These calculated values have been blurred a little, so none is exact.

As for As on N's site next to interstitial Li in wurtzite GaN (P63mc), the complex binding energy for neutral pair from neutral constituents (positive means attraction) with approximate HSE06 comes out at 0.26 eV.
For Fe in Ru at 800 K, approximate r2SCAN gives the grain-boundary segregation free energy ΔG_seg as -0.23 eV.
Approximate r2SCAN 3D migration energy E_m (upper bound) for migration of the Cu interstitial in rutile titania (2+ charge state, unpaired electrons: 1): about 1.3 eV.
We report the approximate HSE06 complex binding energy for Fermi energy at mid-gap (positive means attraction) for the O-N pair (O_N–Nᵢ) in aluminum nitride as about 1.05 eV.
Within approximate r2SCAN, the complex binding energy for (Be_C–O_C)⁺¹ from Be_C⁰ + O_C⁺¹ (positive means attraction) for the Be-O pair (Be_C–O_C) in carbon (Fd3̄m) comes to 4.7 eV.
Within approximate PBE0, the transition level ε(+2/+1) measured from the VBM for the N-vacancy pair (N_O–V_La) in rhombohedral LAO comes to about 1.69 eV.
In approximate r²SCAN+rVV10 with HSE06 band edges, the valence-band edge of MoS₂ above that of SnSe₂ associated with monolayer SnSe₂ stacked on monolayer MoS₂ (remark: this method failed a lab check: barrier for holes) is 0.2 eV.
Next is the F-N pair (F_O–N_O) in hexagonal lanthana (P3̄m1) (remark: F_O–N_O(+3) has rearranged away from the named sites; the host may rearrange around F_O–N_O(+3)), where approximate HSE06 puts the metastable transition level ε(+4/+3) measured down from the CBM at 3.99 eV.
Note that the approximate HSE06 complex binding energy for (Ba_Hf–Mg_Hf)⁻⁴ from Ba_Hf⁻² + Mg_Hf⁻² (positive means attraction) for the Ba-Mg pair (Ba_Hf–Mg_Hf) in monoclinic hafnia (P2₁/c) is -1.1 eV.
If you need the work of separation per unit area for ZrSiS(001) on top of SrAg₅(101̄0), approximate r²SCAN+rVV10 gives about 1.2 J m⁻².
